Estimates for ideal, clean interfaces

1. Nb5Se4 (100) (I4/m) deposited on TaN (10-10) (P-6m2): ML-r2SCAN+rVV10 work of separation 0.38 J/m²
2. Cmcm HfSi2(021) on I4/mcm W2B(101): ML-r2SCAN+rVV10 work of separation 4.12 J/m²
3. KMgF3 (100) (Pm-3m) deposited on PrScO3 (001) (Pnma): ML-r2SCAN+rVV10 work of separation 1.15 J/m²
4. YSF (10-10) (P63/mmc) deposited on Bi2O2Se (103) (I4/mmm): ML-r2SCAN+rVV10 work of separation 0.51 J/m²
5. VIr3 (111) (Pm-3m) deposited on FePt (101) (P4/mmm): ML-r2SCAN+rVV10 work of separation 4.94 J/m²
6. PdGe (101) (Pnma) deposited on ErMg (111) (Pm-3m): ML-r2SCAN+rVV10 work of separation 3.04 J/m²
7. YSi2 (11-20) (P6/mmm) deposited on TlInSe2 (100) (I4/mcm): ML-r2SCAN+rVV10 (remark: this method failed a lab check: work of separation) work of separation 0.5 J/m²
8. Fm-3m KI(110) on P-4m2 AlGaAs2(112) [zincblende (110)]: ML-r2SCAN+rVV10 work of separation 0.3 J/m²
9. TiSe (10-10) (P63/mmc) deposited on CaH2 (100) (Pnma): ML-r2SCAN+rVV10 (remark: this method failed a lab check: work of separation) work of separation 1.78 J/m²
10. Nb (110) (Im-3m) deposited on GaSb (100) (F-43m): ML-r2SCAN+rVV10 (remark: this method failed a lab check: work of separation) work of separation 2.55 J/m²
11. Zr (0001) (P63/mmc) deposited on MoC (11-20) (P-6m2): ML-r2SCAN+rVV10 work of separation 4.75 J/m²
12. Fm-3m ScSb(100) on I-42d MgGeAs2(110): ML-r2SCAN+rVV10 (remark: this method failed a lab check: work of separation) work of separation 0.84 J/m²